Machine-learning estimates for real and hypothetical materials (not simulated directly):

ML-r2SCAN + spin-orbit coupling run on NaCu2H3 (sodium copper hydride) (Cmcm) finished: r²SCAN energy gap with spin-orbit interaction = 1.48 eV
ML-r2SCAN + spin-orbit coupling run on Li2PbSiSe3O (Cm) finished: r²SCAN energy gap with spin-orbit interaction = 1.59 eV
ML-r2SCAN + spin-orbit coupling run on Cs3K2InBr6 (cesium potassium indium bromide) (C2/m) finished: r²SCAN energy gap with spin-orbit interaction = 3.49 eV
ML-r2SCAN + spin-orbit coupling run on BaZnOS (P63mc) finished: r²SCAN energy gap with spin-orbit interaction = 2.91 eV
ML-r2SCAN + spin-orbit coupling run on Ag2CdGeSe2S2 (C2) finished: r²SCAN energy gap with spin-orbit interaction = 0.65 eV
ML-r2SCAN + spin-orbit coupling run on RbBaTaSe4 (P21/m) finished: r²SCAN energy gap with spin-orbit interaction = 2.30 eV
ML-r2SCAN + spin-orbit coupling run on TlSb2IBr6 (C2) finished: r²SCAN energy gap with spin-orbit interaction = 1.84 eV
ML-r2SCAN + spin-orbit coupling run on Rb4LaHo2ScSe8 (P2/m) (remark: 4f levels left out) finished: r²SCAN energy gap with spin-orbit interaction = 1.99 eV
ML-r2SCAN + spin-orbit coupling run on C12H22Pb2O2Se2 (P-1) finished: r²SCAN energy gap with spin-orbit interaction = 2.34 eV
ML-r2SCAN + spin-orbit coupling run on BaGd2PdS5 (P4/mbm) finished: r²SCAN energy gap with spin-orbit interaction = 1.20 eV
ML-r2SCAN + spin-orbit coupling run on Rb4BeO3 (Pbca) finished: r²SCAN energy gap with spin-orbit interaction = 2.47 eV
ML-r2SCAN + spin-orbit coupling run on CsB3H8 (Fmmm) finished: r²SCAN energy gap with spin-orbit interaction = 5.95 eV
ML-r2SCAN + spin-orbit coupling run on Sn3HfSe4 (tin hafnium selenide) (P-43m) finished: r²SCAN energy gap with spin-orbit interaction = 0.80 eV
ML-r2SCAN + spin-orbit coupling run on TlZnVO4 (I-4) finished: r²SCAN energy gap with spin-orbit interaction = 3.40 eV
ML-r2SCAN + spin-orbit coupling run on Ba2SO5 (I4mm) finished: r²SCAN energy gap with spin-orbit interaction = 4.12 eV
ML-r2SCAN + spin-orbit coupling run on CsYBe2F8 (R32) finished: r²SCAN energy gap with spin-orbit interaction = 7.90 eV